Machine-learning estimates, not calculations

When a complex of a strontium atom occupying a hafnium site and a Cu_i interstitial in HfO2 (Pca21) is calculated with estimated HSE06, the binding energy (Fermi level at the host's own trapped hole's level) is -0.59 eV.

We ran ML-predicted HSE06 on a Ni_Ce substitution paired with a Co interstitial in fluorite CeO2 (remark: shallow levels aren't counted) and found that its energy of the +4/+3 transition above the valence band top is 0.47 eV.

We ran surrogate HSE06 on the Ga_In-V_In pair in bixbyite In2O3 and found that its binding energy at E_F = the host's own trapped hole's level is 0.32 eV.

When Li on Be's site next to a vacancy of Be in wurtzite BeO (P63mc) is calculated with estimated HSE06, the fixed-charge binding energy for Li_Be(-1) + v_Be(0) → Li_Be–v_Be(-1) is 0.69 eV.

We ran ML-estimated r2SCAN on interstitial Al atoms, q = +3 in MoS2 (P63/mmc) (bulk 2H) and found that its kinetic barrier to long-range diffusion is 1.26 eV.

When the F_N substitutional defect with the Y_B substitutional defect as its nearest neighbour in BN (F-43m) is calculated with surrogate HSE06 (remark: shallow levels aren't counted), the 0/-1 charge-state transition energy above the VBM is 5.14 eV.

When Sc at a Ti site paired with Zn substituting for Sr in tetragonal SrTiO3 (I4/mcm) is calculated with ML-estimated HSE06, the binding energy associated with Sc_Ti(-1) + Zn_Sr(+1) → Sc_Ti–Zn_Sr(0) is 0.12 eV.

We ran estimated r2SCAN on interstitially diffusing Ta in the 0 charge state in litharge-type SnO and found that its migration barrier is 1.13 eV.

We ran estimated HSE06 on the P-on-In substitution as a nearest neighbour of the Mn interstitial in zinc-blende InP (F-43m) and found that its binding energy (attraction positive) for P_In(0) + Mn_i(0) → P_In–Mn_i(0) is 1.11 eV.

When tantalum substituting for gallium beside aluminum in place of one gallium atom in wurtzite GaN is calculated with ML-HSE06 (remark: shallow levels aren't counted), the energy of the +2/+1 transition below the conduction band bottom is 0.7 eV.

We ran surrogate HSE06 on interstitial S carrying total charge +1 in SiGe (F-43m) (ordered zinc-blende) and found that its migration barrier is 1.42 eV.

We ran ML-estimated r2SCAN on vacancy-assisted diffusion of substitutional vanadium on Co sites in hcp cobalt (P63/mmc) and found that its migration barrier is 0.81 eV.